Properties predicted by machine learning for materials that may not exist.

Q: What does ML-hybrid DFT (HSE06) give for monoclinic Cu$_3$Pd$_2$PtTe$_6$ (space group C2/m)?
A: The predicted band-gap energy is 0.00 eV.

Q: What does ML-hybrid DFT (HSE06) give for rhombohedral La$_2$PaS$_6$Tl (space group R3)?
A: The predicted band-gap energy is 2.48 eV.

Q: What does ML-hybrid DFT (HSE06) give for Yb2AlSbO6 (space group I4/m, no. 87)?
A: The predicted band-gap energy is 0.16 eV.

Task: estimate the ML-hybrid DFT (HSE06) result for orthorhombic Ge$_4$SbSe$_5$ (space group Immm).
Answer: predicted band-gap energy 0.00 eV

Q: What does ML-hybrid DFT (HSE06) give for Hg2GeTe2Se2 (space group C2)?
A: The predicted band-gap energy is 0.89 eV.

Task: estimate the ML-hybrid DFT (HSE06) result for rhombohedral Pb$_2$PtSe (space group R$\bar{3}$m).
Answer: predicted band-gap energy 0.00 eV

Q: What does ML-hybrid DFT (HSE06) give for orthorhombic Cu$_3$O$_5$W (space group Fdd2)?
A: The predicted band-gap energy is 0.79 eV.

Q: What does ML-hybrid DFT (HSE06) give for tetragonal Ge$_5$O$_{16}$Si$_3$ (space group P4/n)?
A: The predicted band-gap energy is 5.54 eV.